Calculated results with some random noise added

With approximate HSE06, we obtain for Ca on Hf's site next to Sn on Hf's site in monoclinic HfO2 in P21/c (remark: some electrons of Ca_Hf–Sn_Hf(-4) may be the host's own) a (-2/-4) CTL above the VBM of 4.97 eV.